crystal  space group  theory  shear sound velocity [km s⁻¹]
Ti9Cr4W3  R-3  ML-r²SCAN  2.60